At the ML-DFT-HSE06 level, a (110)-oriented surface of BaCuAs (I4<sub>1</sub>md, tetragonal) (from the bulk band edges) shows an electron affinity χ of 2.2 eV.
According to ML-r²SCAN+U, SrNiTeO<sub>6</sub> (P312, trigonal) has an ionic permittivity of 5.
At the ML-r²SCAN+rVV10 level, Bi<sub>10</sub>MnTe<sub>7</sub> (P-3m1, trigonal) shows a magnitude of the spin polarisation of the Fermi-level density of states of 3 %.
According to ML-DFT-r2SCAN, Sc<sub>3</sub>Tc<sub>2</sub>Ag<sub>3</sub> (P-62m, hexagonal) has a ratio of bulk to shear moduli (K/G) of 2.7.